Machine-learning estimates, not calculations

- Pm-3m RuAl(110) on P63/mmc Mg(10-11): ML-estimated r²SCAN+rVV10 W_sep 2.71 J/m^2
- Cmcm Fe3Al2Si4(010) on Fm-3m YN(100): ML-estimated r²SCAN+rVV10 (remark: this method failed a lab check: work of separation) W_sep 2.66 J/m^2